formula & space group & method & bulk modulus [GPa] \\
\hline
O3 Pt1 Sr1 & P63mc & ML-r2SCAN & 76 \\
B6 Fe21 Ta2 & Fm-3m & ML-r2SCAN & 202 \\
La1 Mn4 Nb1 Ta1 V5 & I4/mmm & ML-r2SCAN & 88 \\
Ho1 Sc1 Se1 & P4/nmm & ML-r2SCAN+rVV10 & 80 \\